Estimates, from a fitted model

# ML-estimated volume per atom [Å³]; ML-estimated melting point [K]
AgCs2F6Rh 17.48 1025
Br12InRb4Sb 35.1 720
Hg9P5Br6 26.7 622
BaFNaO3Te 17.49 1150
Cs2F6LiMn 16.29 948
Ag8Sn 17.66 992
Ca0.95Au0.05Ga2 21.6 1192
BaHCl0.25Br0.75 24.9 1126
H8C5SI4O 17.32 408
Ca2In3Zn 25.5 1028
LiNbS3 18.86 1133
Na12EuMg5Sb2P6 24.2 1119
NdGeBTe5 28.9 1072
NaBaCuSe3 (space group Cmcm) 25.9 1045
Sr2DySbO6 14.10 2453
C2H12N6NiO2 8.77 535
AsRuO3Ga2V 13.02 1634
BrF2H5I8N3O 22.8 387
LiBa3Ca4V7Cu3O28 13.79 1556
AlCu2Nb 14.05 1440
Cr4Ge4Nb5S22 19.04 1303
Ce2O6Te 14.43 2115
Na2S11Ta9 18.23 1883
H2C0.8In0.2 10.08 341